C8H8N4O2S (Cc) / ML-r2SCAN+rVV10 / electron effective mass 7 m₀
Sb2ZnZr5 (C2) / ML-r2SCAN+rVV10 / ΔE_f -0.6 eV per atom
Cu2F6Pb (Pnnm) / ML-r2SCAN meta-GGA / ΔE_f -2.0 eV per atom
Mn7O32Ti16 (P-1) / ML-r2SCAN+U / ΔE_f -2.9 eV per atom
NaPrTe2 (I4/mcm), neutral Te vacancy, Te-rich / ML-r2SCAN meta-GGA / E_f 3.4 eV
PrScAlGaPd (P4/mbm), (210) surface / ML-r2SCAN meta-GGA / WF 3.6 eV
monolayer WS2 in contact with NiSi2 (111) / ML-r2SCAN+rVV10 with HSE06 band edges (remark: this method failed a lab check) / barrier height Φ_Bn 0.7 eV
As3NTh4 (R-3m), (01-18) slab / an ML model of the study of adsorption in HSE06 (starting from r2SCAN's structures) / DFT-HSE06 adsorption energy of atomic sulfur -2.4 eV